# Properties predicted by machine learning

ML-DFT-r2SCAN run on LaNb3O6 (lanthanum niobium oxide) in P-62m finished: electron effective mass m* = 1.9 m0
ML-r2SCAN+rVV10 with HSE06 band edges run on rhombohedral NaHoS2(10-14)/hexagonal perovskite Ba5Ta4O15(0001) stack (remark: 4f levels left out) finished: VBO (NaHoS2 relative to Ba5Ta4O15) = 2.2 eV
ML-r2SCAN with HSE06 band edges run on scandium tantalate (ScTaO4) in P2/c, Cr_Ta defect (remark: further charges may be stable) finished: (+1/0) donor level above the valence band = 1.7 eV
ML-DFT-HSE06 run on Sc2TiO5 (scandium titanium oxide) in Pnma finished: electronic dielectric constant = 4.5
ML-r2SCAN+rVV10 run on ruthenium(0001)/lanthanum indate (100) (orthorhombic perovskite type) (remark: this method failed a lab check) finished: work of interfacial separation per unit area = 2.0 J/m^2
ML-DFT-r2SCAN run on Na6Nb6Cu3SbS16 in I-43m finished: electron effective mass m* = 1.8 m0
ML-r2SCAN+rVV10 run on ferroelectric orthorhombic zirconia(100) deposited on cubic calcium selenide (100) (remark: this method failed a lab check) finished: interface separation energy = 0.9 J/m^2
ML-r2SCAN+rVV10 run on amorphous As63Sb37 (remark: a learned potential made the glass) finished: gravimetric density = 5.6 g/cc
ML-r2SCAN+rVV10 run on Si0.86Ti0.14O2 glass (remark: a learned potential made the glass) finished: gravimetric density = 2.3 g/cc
ML-r2SCAN+rVV10 with HSE06 band edges run on hexagonal terbium(10-11) on top of cubic silver hexafluoroantimonate (100) (remark: this method failed a lab check; 4f levels left out) finished: φ_Bn = -0.1 eV
ML-DFT-r2SCAN run on crystalline Zr3HfN4 on amorphous Al2O3 (remark: a learned potential made the glass) finished: work of adhesion W_ad for rigid separation = 1.3 J/m^2
ML-DFT-PBEsol run on FeAlSi (iron aluminum silicide) in F-43m, (111) slab finished: specific surface energy = 1.5 J/m^2